Surrogate-model predictions

Within estimated r2SCAN+rVV10, tetragonal Sr2Nb5O9(001)/rutile IrO2(100) is found to have a work of separation W_sep of 2.5 J m⁻².

trigonal HfTe2(0001)/hexagonal Ti3Se4(10-10) was studied in estimated r2SCAN+rVV10, where its work of separation W_sep equals 0.8 J m⁻².

P4/mmm TiAl(110) on P63/mmc Ru2B3(10-12) was studied in estimated r2SCAN+rVV10, where its work of separation W_sep equals 4.4 J m⁻².

Within estimated r2SCAN+rVV10, D0a TaNi3(010)/fcc Pt(100) is found to have a work of separation W_sep of 5.2 J m⁻².